Read every value below as a machine-learned estimate of what the stated method would give, not as a calculation or measurement. Some random noise has been added.

The short answer is that the estimated r2SCAN+rVV10 relaxed work of separation for Sn (100) deposited over S impurities at 7.3e14 cm⁻² on tugarinovite-type MoO2 (100) (remark: this method has passed no lab check, and failed one on pairs that react) is 1.3 J/m2.
For Cu (111) on calcium hexaboride-type YB6 (111) with 8.1 N atoms per square nanometre trapped beneath the film (remark: this method has passed no lab check, and failed one on pairs that react), the estimated r2SCAN+rVV10 relaxed work of separation (cost per unit area of detaching the film, with the impurity on the more favourable face) is 1.6 J/m2.
The value we adopt for the estimated r2SCAN meta-GGA work of separation (relaxed, with the impurity staying on whichever surface gives the lower energy) of the Cu3Au (111)/rock salt-type SrO (001) junction incorporating Mg at 2/3 monolayer coverage (remark: not checked against measurements) is 1.06 J/m2.
Evaluating the interfacial work of separation for Pt (111) on GeO2 (110) (rutile type) with F impurities at 2.8e14 cm⁻² between them (remark: this method failed a lab check: a work of adhesion's change between two substrates) with estimated r2SCAN+rVV10 gives about 1.3 J/m2.
The estimated r2SCAN+rVV10 result for the relaxed adhesion energy (work per area to split the interface, minimized over which surface keeps the impurity) of an interface holding 1.3e15 atoms/cm² of S between Ir (001) and scheelite-type LiYF4 (112) (remark: this method failed a lab check: a work of adhesion's change between two substrates) is 0.4 J/m2.
For rock salt-type TiN (110) covered first with 4.0 O atoms per square nanometre and then with Ag (001) (remark: this method has passed no lab check, and failed one on pairs that react), estimated r2SCAN+rVV10 gives the relaxed work of separation (cost per unit area of detaching the film, with the impurity on the more favourable face) as 0.79 J/m2.
Note on the Pd (111)/B-type pentoxide-type Ta2O5 (100) stack with 8.4e14 atoms/cm² of B between the layers (remark: not checked against measurements): work of separation (relaxed separated slabs minus the joined interface, per unit area, with the impurity on its preferred side) with estimated r2SCAN meta-GGA is 0.6 J/m2.
Turning to the Os (0001)/δ-MoN-type MoN (10-10) interface after the addition of 3.1 Mg atoms per square nanometre (remark: this method has passed no lab check, and failed one on pairs that react), the estimated r2SCAN+rVV10 work of separation after relaxation amounts to 1.4 J/m2.
Going by estimated r2SCAN+rVV10, the relaxed interfacial work of separation for Nb (110) deposited over Mg at a dose of 8.0e14 cm^-2 on TiAl-ended antiperovskite-type Ti3AlN (111) (remark: this method has passed no lab check, and failed one on pairs that react) should be 2.5 J/m2.
This section concerns the interface between Ir (111) and O-ended delafossite-type PtCoO2 (0001) containing a sheet density of 1.3e15 N atoms per cm² (remark: this method has passed no lab check, and failed one on pairs that react), whose work of separation (relaxed, with the impurity staying on whichever surface gives the lower energy) in estimated r2SCAN+rVV10 is 0.2 J/m2.
Turning to Rh (001) bonded to rutile-type IrO2 (100) with H at an areal density of 4.7 nm^-2 in between (remark: not checked against measurements), the estimated r2SCAN meta-GGA relaxed adhesion energy (work per area to split the interface, minimized over which surface keeps the impurity) amounts to 2.03 J/m2.
Note that the estimated r2SCAN meta-GGA relaxed work of separation (impurity left on the energetically preferred surface) for TiAl (101) on TaN-ended ε-Fe2N-type Ta2N (11-21) with 5.9e14 atoms/cm² of S trapped beneath the film (remark: not checked against measurements) is about 1.26 J/m2.
This section concerns Ga (010) on Al2O3 (01-12) (corundum type) with an amount of S equivalent to 1 ML where the two meet (remark: this method failed a lab check: a work of adhesion's change between two substrates), whose relaxed work of separation (cost per unit area of detaching the film, with the impurity on the more favourable face) in estimated r2SCAN+rVV10 is 0.8 J/m2.
For the In (101)/HfO2 (001) (tetragonal zirconia type) boundary decorated with Mn impurities at 9.3e14 cm⁻² (remark: not checked against measurements), the estimated r2SCAN meta-GGA relaxed work of separation (cost per unit area of detaching the film, with the impurity on the more favourable face) is 0.8 J/m2.
The estimated r2SCAN meta-GGA result for the relaxed separation work of Ta (110) on Fe2P-type Pd2Si (10-11) with 8.2 H atoms per square nanometre between them (remark: not checked against measurements) is about 2.3 J/m2.
Checked the estimated r2SCAN+rVV10 separation energy per unit area (after relaxation, impurity kept on the side that minimizes the energy) for Cu (111) on B-ended CuAl2-type Mo2B (001) with 9.8 atoms of H per square nanometre trapped beneath the film (remark: this method has passed no lab check, and failed one on pairs that react) and got 2.1 J/m2.
